Q: What does ML-r2SCAN with HSE06 band edges give for a native tantalum interstitial (Ta_i) in In24TaV7O56 in #42 (optimal growth conditions for forming the defect) (remark: further charges may be stable)?
A: The E_form (E_F at midgap) is -1.2 eV.